Calculated results with some random noise added

Compound & Space group & Case & Theory & Remark & Result \\
\hline
baddeleyite (ZrO2) & - & aluminum–silicon complex (Al_Zr–Si_Zr) & approximate HSE06 hybrid DFT & the host may rearrange around Al_Zr–Si_Zr(+1) & pair binding energy ((Al_Zr-Si_Zr)[+] formed from Al_Zr[0] + Si_Zr[+], energy released on pairing) 0.97 eV \\
monoclinic HfO2 & P21/c & Sr on Hf's site next to Sr on Hf's site & approximate HSE06 hybrid DFT & the host may rearrange around Sr_Hf–Sr_Hf(0); the host may rearrange around Sr_Hf(0) & pair binding energy (neutral pair from neutral constituents, energy released on pairing) 1.35 eV \\